Estimated by a model fitted to DFT

ML-estimated HSE06 predicts that the nearest-neighbour configuration of As substituting for B and one Ag atom in place of a host B atom in hexagonal BN has a binding energy (attraction positive) for Ag_B(-1) + As_B(+1) → Ag_B–As_B(0) of 2.91 eV.

ML-estimated HSE06 predicts that P on Hf's site next to W on Hf's site in HfO2 (Pca21) has a binding energy with pair and constituents neutral of 0.43 eV.

ML-estimated HSE06 predicts that the nearest-neighbour configuration of the La_Ga substitutional defect and the As monovacancy in cubic GaAs has a binding energy (positive if they attract) (La_Ga(0) + v_As(-1) → La_Ga–v_As(-1)) of 1.09 eV.

surrogate HSE06 predicts that a single H interstitial as a nearest neighbour of a single S atom replacing C in 3C-SiC has a binding energy in the neutral charge state of 2.41 eV.

surrogate HSE06 gives a complex of the Cu-on-Si substitution and one Be atom in an interstitial position at nearest-neighbour separation in alpha-quartz SiO2 (P3221) a binding energy of the complex formed via Cu_Si(-1) + Be_i(+2) → Cu_Si–Be_i(+1) of 3.82 eV.

ML-HSE06 gives the C_Zn-Si_Zn pair in sphalerite (ZnS) a reaction energy gain for C_Zn(-2) + Si_Zn(0) → C_Zn–Si_Zn(-2) of 1.09 eV.

estimated HSE06 predicts that Pt substituting for Si next to the K interstitial in silicon has a Fermi-level-dependent binding energy at mid-gap of 0.34 eV.

ML-HSE06 gives B on In's site next to interstitial vanadium (V, which isn't a vacancy) in zinc-blende InP (F-43m) a binding energy (positive if they attract) (B_In(0) + vanadium_i(+2) → B_In–vanadium_i(+2)) of 0.49 eV.